Surrogate-model predictions

P6_3/mmc Os(0001)/Fm-3m CaF2(111) junction
functional: ML-r²SCAN+rVV10
remark: this method failed a lab check: work of separation
ideal work of separation: 0.57 J m⁻²

P6_3/mcm Sc5Ge3(10-10)/Im-3m W(111) junction
functional: ML-r²SCAN+rVV10
ideal work of separation: 3.98 J m⁻²

R-3m Pt2Te3(0001)/Fm-3m CeO2(111) junction
functional: ML-r²SCAN+rVV10
remark: this method failed a lab check: work of separation
ideal work of separation: 0.51 J m⁻²

P4/mmm PdHg(110)/I4_1/amd MoB(001) junction
functional: ML-r²SCAN+rVV10
ideal work of separation: 2.43 J m⁻²

P-6m2 ZrTe(10-10)/I4/mcm Zr2Ni(110) junction
functional: ML-r²SCAN+rVV10
ideal work of separation: 2.1 J m⁻²

Fm-3m NiSi2(111)/P6_3/mmc Hf3Al3C5(0001) junction
functional: ML-r²SCAN+rVV10
ideal work of separation: 2.7 J m⁻²

Pm-3m ZrRu(100)/Fd-3m LaNi2(100) junction
functional: ML-r²SCAN+rVV10
ideal work of separation: 3.53 J m⁻²

P-31m Ta2N(0001)/R-3m MgB9N(0001) junction
functional: ML-r²SCAN+rVV10
remark: this method failed a lab check: work of separation
ideal work of separation: 4.33 J m⁻²

Pm-3m LaZn(110)/I4/mcm RbN3(001) junction
functional: ML-r²SCAN+rVV10
remark: this method failed a lab check: work of separation
ideal work of separation: 0.71 J m⁻²

Pnma NiSi(001) on I4/m Ti5Se4(110)
functional: ML-r²SCAN+rVV10
ideal work of separation: 1.31 J m⁻²

Fm-3m Mg2Sn(110) on P42/mnm SnO2(100)
functional: ML-r²SCAN+rVV10
ideal work of separation: 1.91 J m⁻²

P-3m1 ZrTe2(0001)/Cmcm AgCuS(001) junction
functional: ML-r²SCAN+rVV10
remark: this method failed a lab check: work of separation
ideal work of separation: 0.52 J m⁻²

I4/mmm MoSi2(101)/P3_112 V6C5(0001) junction
functional: ML-r²SCAN+rVV10
ideal work of separation: 4.4 J m⁻²

P63/mmc CrSb(0001) on P-62m CaAgAs(10-10)
functional: ML-r²SCAN+rVV10
remark: this method failed a lab check: work of separation
ideal work of separation: 1.57 J m⁻²

Fm-3m LaSe(100) on Pm-3m YPd3(100)
functional: ML-r²SCAN+rVV10
ideal work of separation: 2.49 J m⁻²

P6/mmm HfB2(10-11)/P2_12_12_1 As2O5(101) junction
functional: ML-r²SCAN+rVV10
remark: this method failed a lab check: work of separation
ideal work of separation: 3.13 J m⁻²